Estimated by a model fitted to DFT

Task: estimate the ML-estimated HSE06 result for a Ni_i interstitial beside substitutional silicon on the oxygen sublattice in polar orthorhombic HfO2.
Answer: binding energy for all-neutral constituents 1.59 eV

Task: estimate the ML-predicted HSE06 result for an O interstitial beside a Li interstitial in β-Ga2O3.
Answer: charge-conserving binding energy for Li_i(+1) + O_i(+1) → Li_i–O_i(+2) -0.18 eV

Task: estimate the ML-predicted HSE06 result for one Au atom in place of a host C atom adjacent to a single C interstitial in 4H-SiC (P63mc).
Answer: binding energy with the Fermi level at mid-gap 2.8 eV

Q: What does ML-estimated HSE06 give for a complex of Ba at a site normally held by Hf and an interstitial O atom at nearest-neighbour separation in Hf0.5Zr0.5O2 in hafnia's polar orthorhombic form, with Hf and Zr in alternate (001) planes?
A: The binding energy evaluated at the host's own trapped hole's level is 0.94 eV.